These calculated values have been blurred a little, so none is exact

polar orthorhombic HfO2, one F atom in place of a host O atom and N on the O sublattice side by side / approximate HSE06 / binding energy (positive if they attract) (Fermi level at the conduction band's bottom): 0.01 eV